These calculated values have been blurred a little, so none is exact

HfZrO4 (Pc), defect pair of nitrogen at the oxygen position and a missing oxygen atom (N(O)–v(O)), an ordered alloy
functional: approximate HSE06
remark: the host may rearrange around N_O–v_O(+7); N_O–v_O(+7) may not be converged; the host may rearrange around N_O(+5); N_O(+5) may not be converged; a level of N_O–v_O may be missing
binding energy (energy released on pairing) for (N(O)–v(O))••••••• formed from N(O)••••• + v(O)••: -0.29 eV